Compound & Symmetry & System & Functional & Remark & Result \\
\hline
Pmn21 Cu2ZnSiS4(010) on P42/mnm MnF2(101) & - & - & ML-r2SCAN+rVV10 with HSE06 band edges & - & valence offset (film less substrate) 1.31 eV \\
hexagonal Co(0001)/LiZn(100) stack & - & - & ML-r2SCAN+rVV10 & this method failed a lab check & work of separation 2.55 J/m² \\
Ti3Ga2Fe4 & I4/mmm & (110) surface & ML-r2SCAN+rVV10 & - & surface energy 2.21 J/m2 \\
interface between Lu and Si(100) & - & - & ML-r2SCAN with HSE06 band edges & this method failed a lab check & electron barrier 0.05 eV \\
AlGaP (Al content 25%)/InGaP (In content 12.5%) heterojunction, pseudomorphic on InAs(001) & - & - & ML-HSE06 + SOC & this method failed a lab check & electron barrier from the first layer into the second 0.03 eV \\
Ir3HfBaO9 & P-6c2, #188 & barium-site yttrium (Y(Ba)) & ML-r2SCAN with HSE06 band edges & further charges may be stable & transition level above valence band (+1/0) 1.23 eV \\
AgIn in contact with amorphous Al2O3 & - & - & ML-DFT (r2SCAN) & a learned potential made the glass; this method failed a lab check & effective work function 3.94 eV \\
zirconium (Zr) & P6/mmm, #191 & dilute Cr impurity & ML-DFT (r2SCAN) & - & heat of solution from its element 0.77 eV \\
Fe3GeS2 & P63/mmc, #194 & - & ML-r2SCAN+rVV10 & - & plasma frequency 2.60 eV \\
Immm Nb3B4(001) on Fm-3m NaBr(100) & - & - & ML-r2SCAN+rVV10 with HSE06 band edges & this method failed a lab check & electron barrier 0.52 eV \\
Sc5Ir3 & P63/mcm & (10-12) surface & ML-DFT (r2SCAN) & - & work function 3.44 eV \\
NiCd2O3 & Cmcm, #63 & cadmium-site bismuth (Bi(Cd)) & ML-DD-RSH-CAM & further charges may be stable & transition level above valence band (+1/0) 2.16 eV \\
Ag10AsPt7 & P1, #1 & - & ML-DFT (r2SCAN) & - & mean linear thermal expansion at 300 K 14.5 ppm/K \\
Ca11Cu2O13 & C2/m, #12 & - & ML-DFT (r2SCAN) & - & shear modulus 74 GPa \\
In(101) on Ta3N5(011) (pseudobrookite structure) & - & - & ML-r2SCAN+rVV10 with HSE06 band edges & - & electron barrier -0.02 eV \\
V6Mg11O26 & P-1, #2 & - & ML-DFT (r2SCAN) & - & electronic permittivity by r2SCAN 3.43 \\